Machine-learning estimates, not calculations

| Compound | Method | Remark | Work of separation W_sep [J/m²] |
|---|---|---|---|
| hexagonal LaCu₂(101̄0) covered by hexagonal V₂GaC(0001) | ML-r2SCAN+rVV10 | - | 3.4 |
| cubic LiCl(100) covered by tetragonal Pd₄S(001) | ML-r2SCAN+rVV10 | this method failed a lab check: work of separation | 0.8 |
| CoAl(110) in contact with YAlO₃(100) | ML-r2SCAN+rVV10 | this method failed a lab check: a work of adhesion's change between two substrates | 1.5 |
| Ir(001) in contact with BaO(110) | ML-r2SCAN+rVV10 | this method failed a lab check: a work of adhesion's change between two substrates | 1.6 |
| cubic NaBr(100) covered by orthorhombic Cu₂SnTe₃(010) | ML-r2SCAN+rVV10 | this method failed a lab check: work of separation | 0.2 |
| orthorhombic CdP₂(100) covered by tetragonal Gd₂BiO₂(101) | ML-r2SCAN+rVV10 | this method failed a lab check: work of separation | 0.8 |
| tetragonal TeO₂(110) covered by hexagonal LaBr₃(101̄0) | ML-r2SCAN+rVV10 | - | 0.5 |
| tetragonal Sr₃Ti₂O₇(001) covered by cubic Ag(100) | ML-r2SCAN+rVV10 | this method failed a lab check: work of separation | 0.7 |